Estimates, from a fitted model

Slide 4: Bi₂Eu₀.₀₅Pb₀.₉₅S₄ at a glance
ML-estimated band gap: 0.93 eV